Surrogate-model predictions

crystal	theory	remark	ideal work of separation (W_sep) [J/m^2]
CaMg₂As₂(0001) (P3̄m1)/InP(111)A (F4̄3m) stack	ML-estimated r2SCAN+rVV10	-	1.13
Ni(100) (Fm3̄m)/WN(0001) (P6̄m2) stack	ML-estimated r2SCAN+rVV10	-	6.1
In(110) (I4/mmm)/Nb₃Se₄(101̄0) (P6₃/m) stack	ML-estimated r2SCAN+rVV10	-	1.25
MgSc₂S₄(100) (Fd3̄m)/Ga₄GeO₈(201̄) (C2/m) stack	ML-estimated r2SCAN+rVV10	-	1.45
Fm-3m Au(111) on Fd-3m ZnFe2O4(110)	ML-estimated r2SCAN+rVV10	this method failed a lab check: work of separation	1.06
AlTi₄N₃(0001) (P6₃/mmc)/PtGeSe(010) (Pca2₁) stack	ML-estimated r2SCAN+rVV10	this method failed a lab check: work of separation	3.25
P-31c Ti3O(10-11) on Pnma CoB(001)	ML-estimated r2SCAN+rVV10	-	5.28
P-62m Pt2Ge(11-21) on Fm-3m Pt(111)	ML-estimated r2SCAN+rVV10	-	3.23
BaHI(001) (P4/nmm)/Pb₃O₄(100) (Pbam) stack	ML-estimated r2SCAN+rVV10	-	0.29
Ca₃Ti₂O₇(110) (Cmc2₁)/Zn₂PN₃(100) (Cmc2₁) stack	ML-estimated r2SCAN+rVV10	-	1.47
Ti₂GaN(101̄1) (P6₃/mmc)/CrSBr(001) (Pmmn) stack	ML-estimated r2SCAN+rVV10	this method failed a lab check: work of separation	0.43
P6/mmm LaZn5(0001) on Fd-3m LaMg2(111)	ML-estimated r2SCAN+rVV10	-	2.44